Estimates for ideal, clean interfaces

Q: What does ML-r²SCAN+rVV10 give for Heusler Co₂MnGe(111) covered by orthorhombic PtSi(100)?
A: The work of separation W_sep is 4.26 J/m^2.

Q: What does ML-r²SCAN+rVV10 give for Cmce CoGe2(111) on P-3m1 ZrTe2(0001)?
A: The work of separation W_sep is 0.5 J/m^2.